# Predictions of a model fitted to DFT for known or invented materials

Calculations on amorphous Te41Al25Bi20Ge14 oxide with ML-r2SCAN+rVV10 (remark: a learned potential made the glass) yield a density of 5.6 g/cm3. With ML-r2SCAN with HSE06 band edges, we obtain for Mg on the Cu site in monoclinic ordered CuInSe0.5S1.5 (#5) (in the growth limit that most favours this defect) (remark: further charges may be stable) a formation energy with the Fermi level at midgap of 0.2 eV. With ML-r2SCAN+U, we obtain for rhombohedral WPuO6 (#148) (remark: without LO-TO splitting) a maximum zone-center phonon frequency (no LO-TO splitting) of 919 1/cm. With ML-r2SCAN+rVV10, we obtain for rhombohedral Sn3SrS4 (#166) a bulk elastic modulus of 59 GPa. Calculations on two-layer CoCl2 with ML-r2SCAN+rVV10 (remark: this method failed a lab check) yield a work of separation W_sep of 0.21 J m-2. With ML-HSE06, we obtain for orthorhombic NbY3O7 (#20) a high-frequency relative permittivity of 4.1. With an ML model of the study of a defect (r2SCAN, against HSE06's band edges), we obtain for Fe on the Ga site in rhombohedral Ga4CdAs4Se (#160) (remark: further charges may be stable) a defect formation energy (DFE) with E_F at the center of the band gap, under defect-favoring growth conditions of 0.8 eV. Calculations on rhombohedral MnWNb3O12 (#161) with ML-r2SCAN+U yield a formation energy from the elements of -2.6 eV/atom. Calculations on MgCN2(01-12)/BiOI(001) with ML-r2SCAN+rVV10 with HSE06 band edges yield a valence band lineup (film measured from the substrate) of 0.9 eV. With ML-r2SCAN+rVV10, we obtain for trigonal ordered Cs0.5Rb0.5TlTe (#164) a m_h* of 0.7 m_e. Calculations on orthorhombic NiTa3K4Cs4S12 (#38) with ML-r2SCAN+rVV10 yield a m_h* of 17 m_e. Calculations on monoclinic yttrium sulfate (Y2(SO4)3) (#15) with ML-r2SCAN yield a bulk elastic modulus of 59 GPa. Calculations on triclinic C13H11CuN3O5S (#2) with ML-HSE06 yield an estimated band gap of 3.5 eV. With ML-r2SCAN+rVV10 with HSE06 band edges, we obtain for Si2N2O(100)/Li2O(111) a valence band lineup (film measured from the substrate) of -2.9 eV. Calculations on orthorhombic InScO3 (#62) with ML-r2SCAN yield an average linear thermal expansivity at T = 300 K of 8 ppm/K. With ML-HSEsol, we obtain for BaSn4O5 (P4/n) an ε(0) of 12.